formula & symmetry & system & method & ionization energy [eV] \\
\hline
trigonal RuBiCaO6 & P-31c, No. 163 & (0001) surface, from the bulk band edges & ML-HSE & 7.93 \\